Values estimated by a neural network for materials that may not exist.

We ran ML-DFT-r2SCAN on SrMg5Ir2Pd2 (P-6c2) and found that its bulk modulus is 81 GPa.
When a-CoWB (atomic ratio Co:W:B = 84:3:13) is calculated with ML-DFT-r2SCAN (remark: a learned potential made the glass; the modulus is about 15% above a fully relaxed glass's), the Young's modulus is 170 GPa.
When the point defect V_{O}⁰ in SrZrBi4Mo6O27 (Pmn2_1) (O-rich growth conditions) is calculated with ML-DFT-HSE06, the formation energy is 3.86 eV.
When the AlGaAs (Al fraction 0.375)/AlP interface, strained to AlAs0.125P0.875 (001) is calculated with ML-HSE06 + SOC (remark: this method failed a lab check), the electron barrier from the first layer into the second is -0.56 eV.